Estimates from a network trained on simulations for possibly hypothetical materials (not first-principles results).

When Cu2TiS3 (Cmc21) is calculated with ML-r²SCAN and r²SCAN+rVV10, the static εr is 17.1.
When AgBe2GaSe4 (C2) is calculated with ML-DFT (r2SCAN), the isotropic average of the lattice thermal conductivity tensor at room temperature without isotopic disorder (phonon Boltzmann equation, r2SCAN meta-GGA) is 4.4 W m-1 K-1.
We ran ML-r²SCAN+rVV10 on monolayer MoS2 contacted by Rh (110) and found that its ideal work of separation (unrelaxed) is 1.90 J/m2.
We ran ML-DFT (r2SCAN) on an Y3Si5/BAs (110) stack and found that its γ_int is 0.14 J/m2.